Estimates for ideal, clean interfaces

PtTe$_{2}$ (0001) deposited on LiOH (001); surrogate r2SCAN+rVV10 (remark: this method failed a lab check: work of separation); ideal work of separation (W$_{sep}$): 0.24 J/m²
Mg-terminated KMgF$_{3}$ (001) covered by Sr (111); surrogate r2SCAN+rVV10 (remark: this method failed a lab check: a work of adhesion's change between two substrates); separation work: 0.41 J/m²
Ti-terminated Ti$_{3}$SiC$_{2}$ (0001) covered by Li (110); surrogate r2SCAN+rVV10 (remark: this method has passed no lab check, and failed one on pairs that react); separation work: 1.92 J/m²
TiSi$_{2}$ (001) (Fddd) deposited on Si$_{2}$N$_{2}$O (110); surrogate r2SCAN+rVV10 (remark: this method failed a lab check: work of separation); ideal work of separation (W$_{sep}$): 2.06 J/m²
Pnma Pt3Ge2(100) on P-3m1 MgBe2N2(0001); surrogate r2SCAN+rVV10 (remark: this method failed a lab check: work of separation); ideal work of separation (W$_{sep}$): 1.34 J/m²
Fm-3m LaMg3(100) on Im-3m V(100); surrogate r2SCAN+rVV10; ideal work of separation (W$_{sep}$): 2.27 J/m²
Pb$_{2}$OClF (010) deposited on RbGeI$_{3}$ (110); surrogate r2SCAN+rVV10; ideal work of separation (W$_{sep}$): 0.23 J/m²
Pnma ZrGe(001) on Pnma Ir3Si4(100); surrogate r2SCAN+rVV10; ideal work of separation (W$_{sep}$): 2.54 J/m²
P21/m TaSe3(10-1) on P63mc InN(0001)B; surrogate r2SCAN+rVV10 (remark: this method failed a lab check: work of separation); ideal work of separation (W$_{sep}$): 0.56 J/m²
PbF$_{2}$ (110) covered by Pt (111); surrogate r2SCAN+rVV10 (remark: this method failed a lab check: a work of adhesion's change between two substrates); separation work: 0.68 J/m²
ErMg (110) deposited on Cs$_{2}$SnCl$_{6}$ (110); surrogate r2SCAN+rVV10 (remark: this method failed a lab check: work of separation); ideal work of separation (W$_{sep}$): 1.73 J/m²
Sr$_{2}$Nb$_{5}$O$_{9}$ (001) deposited on Rb$_{2}$P$_{3}$ (111); surrogate r2SCAN+rVV10 (remark: this method failed a lab check: work of separation); ideal work of separation (W$_{sep}$): 0.63 J/m²
Fe (100) deposited on Rh (100); surrogate r2SCAN+rVV10; ideal work of separation (W$_{sep}$): 4.82 J/m²
Pt$_{2}$Ge$_{3}$ (100) deposited on ZnF$_{2}$ (100); surrogate r2SCAN+rVV10 (remark: this method failed a lab check: work of separation); ideal work of separation (W$_{sep}$): 0.59 J/m²
Fm-3m Pd(111) on P41212 TeO2(101); surrogate r2SCAN+rVV10 (remark: this method failed a lab check: work of separation); ideal work of separation (W$_{sep}$): 1.2 J/m²
Pm-3n Nb3Sn(110) on P63/mmc LiO(11-20); surrogate r2SCAN+rVV10 (remark: this method failed a lab check: work of separation); ideal work of separation (W$_{sep}$): 6.82 J/m²